Surrogate-model predictions

- monoclinic HfO2, Ca_Hf substitution paired with silicon at an oxygen site: ML-estimated HSE06 binding energy (positive if they attract) (between neutral defects) 5.15 eV
- 4H-SiC (#186), Cr in an interstitial position paired with a vanadium-for-Si substitution: estimated HSE06 (remark: shallow levels aren't counted) (+1/+2) level relative to the valence band maximum 0.53 eV
- wurtzite GaN, one Ta atom in place of a host Ga atom paired with As occupying one N site at nearest-neighbour distance: ML-predicted HSE06 (remark: shallow levels aren't counted) E_C − ε(+1/0) 0.38 eV
- beta-Ga2O3, Co_i defect immediately neighbouring an extra O atom between lattice sites: estimated HSE06 (remark: shallow levels aren't counted) thermodynamic charge transition level (+1/0) from the valence band 2.39 eV
- ZrO2 (P42/nmc), +2 state of interstitial Mg atoms, tetragonal: estimated r2SCAN migration barrier 2.09 eV
- c-BN, C on B's site next to La on B's site: ML-estimated HSE06 (remark: shallow levels aren't counted) charge transition level (+2/+1) below the conduction band minimum 5.5 eV
- silicon, nearest-neighbor pair of a Lu atom occupying a Si site and a B atom occupying a Si site: ML-HSE06 complex binding energy with E_F at the conduction band's bottom 0 eV
- HfZrO4 (Pc), Si substituting for Hf next to interstitial N, an ordered alloy: ML-predicted HSE06 (remark: shallow levels aren't counted) CBM-referenced depth of ε(+5/+3) 4.54 eV
- rutile SnO2, Cu_i defect next to the C_O substitutional defect: ML-HSE06 (remark: shallow levels aren't counted) +5/+3 thermodynamic level (from VBM) 1 eV
- alpha-quartz SiO2, Zr occupying one Si site paired with Zn at a site normally held by Si at nearest-neighbour distance: ML-predicted HSE06 charge-neutral pair binding energy 1.02 eV